Surrogate-model predictions (not calculations).

[ML-DFT-r2SCAN] ZrCoRhIn (space group F-43m): imaginary part of the interband dielectric function at 1.5 eV = 16.8
[ML-DFT-r2SCAN] Y3PdGa2 (space group P4/mmm, No. 123): imaginary part of the interband dielectric function at 1.5 eV = 30.5